Rough figures, taken from calculations and perturbed at random

monoclinic hafnium dioxide, substitutional In on the Hf site paired with substitutional Ca on the Hf site by approximate HSE06 (remark: the host may rearrange around Ca_Hf–In_Hf(-1)) → transition level above valence band (-1/-3) 1.78 eV
α-quartz silicon dioxide (space group P3221), Cu interstitial paired with substitutional C on the Si site by approximate HSE06 (remark: C_Si–Cu_i(-2) can rearrange into a lower defect; the host may rearrange around C_Si–Cu_i(-2); some electrons of C_Si–Cu_i(-2) may be the host's own; C_Si–Cu_i(-3) can rearrange into a lower defect; the host may rearrange around C_Si–Cu_i(-3); some electrons of C_Si–Cu_i(-3) may be the host's own; C_Si–Cu_i(-3) may not be converged; C_Si–Cu_i can rearrange into a lower defect) → transition level above valence band (-2/-3) 7.55 eV